Approximate values from a learned model.

Calculations on ordered Cs$_{0.8}$Na$_{0.2}$F (I4/m, tetragonal) with ML-DFT-r2SCAN yield a m$_h$* of 3.7 mₑ.

With ML-DFT-r2SCAN, we obtain for Co$_2$RuSc$_4$Sn (R$\bar{3}$m, rhombohedral) a ΔE$_f$ of -0.48 eV atom⁻¹.

Calculations on B$_2$Co$_2$Ni$_3$ (C2/c, monoclinic) with ML-DFT-r2SCAN yield a plasma frequency of 3.33 eV.

With ML-r2SCAN with hybrid band edges, we obtain for the monolayer MoSe$_2$–Y$_{0.7}$Si$_{0.3}$O$_{1.65}$ interface (remark: a learned potential made the glass; this method failed a lab check) a conduction band offset (CBO, Y$_{0.7}$Si$_{0.3}$O$_{1.65}$ relative to MoSe$_2$) of 2.87 eV.

Calculations on the interface of GaAs with In$_{0.25}$Al$_{0.3125}$Ga$_{0.4375}$As$_{0.375}$P$_{0.625}$, coherently strained to (110)-oriented GaAs with ML-HSE06 + SOC (remark: this method failed a lab check) yield a valence band step from In$_{0.25}$Al$_{0.3125}$Ga$_{0.4375}$As$_{0.375}$P$_{0.625}$ to GaAs of 0.43 eV.

Calculations on CGe$_3$N$_3$Si$_2$V$_9$ (P$\bar{6}$m2, hexagonal) with ML-DFT-HSE06 yield a predicted energy gap of 0.00 eV.

Calculations on substitutional S on the F site in F$_6$PtZn (R$\bar{3}$, rhombohedral) with ML-DFT-HSE06 (remark: further charges may be stable) yield a trap level E$_t$ − E$_v$ (0/1-) of 3.51 eV.

With ML-DFT-r2SCAN, we obtain for the crystalline Ti$_3$YN$_4$/ZrO$_2$ interface, with 2 O/nm² at the interface (remark: a learned potential made the glass; this method failed a lab check) an effective work function of 3.84 eV.